| Formula | Symmetry | System | Theory | Remark | Result |
|---|---|---|---|---|---|
| rhombohedral NaInSe₂(101̄4)/cubic CeO₂(111) junction | - | - | ML-r²SCAN+rVV10 | this method failed a lab check | interface separation energy 0.65 J m⁻² |
| 2L-TaFe₂Te₂ | - | - | ML-r²SCAN+rVV10 | this method failed a lab check | separation work 0.370 J m⁻² |
| InAlAs₂(110) contacted by TiRu | - | - | ML-r²SCAN with HSE06 band edges | this method failed a lab check | n-type Schottky barrier height 0.44 eV |
| La3Y4Si6N15 | P1 | at 300 K | ML-r²SCAN+rVV10 | - | isotope-pure lattice thermal conductivity (LTC) 2.81 W m-1 K-1 |
| Ba1 La1 Na1 O6 W1 | #48 | - | ML-r²SCAN | - | hole mass 5.0 m_0 |
| cubic CuCl(110) on top of rhombohedral CaCO₃(0001) | - | - | ML-r²SCAN+rVV10 with HSE06 band edges | - | valence band discontinuity ΔEv (positive if higher in the film) 2.32 eV |
| TaC(100) contact to 1L SnS | - | - | ML-r²SCAN+rVV10 with HSE06 band edges | this method failed a lab check | n-type Schottky barrier height 0.54 eV |
| Hf5 Ti1 | #189 | (112̄1) surface | ML-RPBE | - | E_vac − EF 3.52 eV |
| In₀.₆₅W₀.₁₈Te₀.₁₇O₁.₈₆ glass | - | - | ML-r²SCAN+rVV10 | a learned potential made the glass | Young's modulus 78 GPa |
| ZnTe(001) contacted by Ag₃In | - | - | ML-r²SCAN | - | specific interfacial energy 0.52 J m⁻² |
| NiAl(110)/rutile-structured SiO₂(100) | - | - | ML-r²SCAN+rVV10 with HSE06 band edges | - | n-type Schottky barrier height 2.63 eV |
| ZrRhSn | F-43m | - | ML-r²SCAN | - | predicted band gap Eg 0.00 eV |
| Ga6 Ge4 O21 Si2 | #2 | - | ML-r²SCAN | - | CBM effective mass 0.35 m_0 |
| Au1 Fe1 Ir1 | #129 | - | ML-HSE | - | predicted band gap Eg 0.00 eV |
| Al3 Ga1 P4 | #215 | Sn_{Ga} center | ML-r²SCAN with HSE06 band edges | further charges may be stable | E(0/+1) - E_VBM 2.23 eV |
| O10 Pb2 Pd1 Se3 | #44 | - | ML-HSEsol | - | heat of formation -0.91 eV per atom |
| Ba3Sr21Sc16F8 | P-4 | - | ML-HSE | - | predicted band gap Eg 0.00 eV |
| non-crystalline P-Al-Y-O (cation ratio P:Al:Y = 59:21:20) | - | - | ML-r²SCAN with HSE06's shift | a learned potential made the glass; this method failed a lab check | predicted E_Tauc 7.11 eV |
| Nb1 O11 Ta1 W2 | #2 | - | ML-r²SCAN | - | hole mass 3.8 m_0 |
| Ag1 Ca2 N1 | #63 | - | ML-r²SCAN | - | heat of formation -0.71 eV per atom |
| Al1 Nb1 Ni1 | #216 | - | ML-r²SCAN | - | static dielectric constant 35.4 |
| BaAg2S2 | I4/mmm | (110) surface | ML-r²SCAN | - | IP 4.52 eV |
| Ca3 Mg1 O4 | #123 | - | ML-HSE | - | electronic dielectric constant 3.36 |
| B1 H7 N1 Na1 | #62 | - | ML-r²SCAN+rVV10 | - | hole mass 4.8 m_0 |
| VMnFeGa | P4/nmm | - | ML-r²SCAN | - | plasma energy ħω_p 3.48 eV |
| Ag2 Ga4 Mg1 S4 Te4 | #111 | - | ML-r²SCAN+D4 | - | predicted band gap Eg 0.93 eV |
| LuZrO3F | P21 | - | ML-r²SCAN, quasi-harmonic to first order | - | mean linear thermal expansion coefficient at room temperature from r2SCAN 7.6 ppm/K |
| a-La₀.₈Ge₀.₂O₁.₇₁N₀.₁₉/3C-SiC stack | - | - | ML-r²SCAN with hybrid band edges | a learned potential made the glass; this method failed a lab check | electron injection barrier 2.54 eV |
| WSi₂(110) contact to 1L ZrNCl | - | - | ML-r²SCAN+rVV10 | - | rigid work of separation 0.38 J m⁻² |
| SrRhCuAl2 | I-4m2 | - | ML-r²SCAN | - | plasma energy ħω_p 5.04 eV |
| interface of AlGaN (43.75% Al) with In₀.₂₅Al₀.₃₁₂₅Ga₀.₄₃₇₅N, coherently strained to (0001)-oriented Al₀.₅Ga₀.₅N | - | - | ML-HSE06 + spin-orbit coupling | this method failed a lab check | valence band discontinuity ΔEv (positive if higher in the first layer) -0.43 eV |
| Li₃H₂₁C₁₅Br₂O₃ | #164 | - | ML-r²SCAN+rVV10 | - | heat of formation -0.39 eV per atom |